Surrogate-model predictions for known or invented materials

monoclinic LiMoP2O7 (space group P21); ML-r2SCAN+U; hole eff. mass 13.1 m0
triclinic C2H8Br3CuNO (space group P-1); ML-r2SCAN+rVV10; hole eff. mass 6.8 m0
orthorhombic Ba4Np2Ag3TeO8 (space group Cmc21); ML-r²SCAN; hole eff. mass 2.37 m0
monoclinic Sr3Pd2O10 (space group C2/m); ML-r²SCAN; hole eff. mass 6.4 m0